1. magnesium mercury telluride Mg3Hg2Te5 (I-4m2): ML-HSE06 ion-clamped dielectric constant 7.0
2. strontium lutetium bismuth oxide Sr2LuBiO6 (R-3): ML-HSE06 ion-clamped dielectric constant 4.0
3. lutetium hafnium oxide Lu2HfO5 (C2/m): ML-r2SCAN electronic contribution to the dielectric constant from r2SCAN 3.9
4. Ca2N2OSn (P-3m1): ML-HSE06 ion-clamped dielectric constant 5.2
5. silver titanium oxide Ag2Ti4O9 (P-3c1): ML-HSE06 ion-clamped dielectric constant 5.3
6. Al2Ba2CaO6 (C2/m): ML-r2SCAN ion-clamped dielectric constant 3.3
7. NiP2O6 (P21/c): ML-r2SCAN ion-clamped dielectric constant 2.9
8. calcium ytterbium thallium sulfide CaYbTl3S7 (C2/m): ML-HSE06 ion-clamped dielectric constant 6.4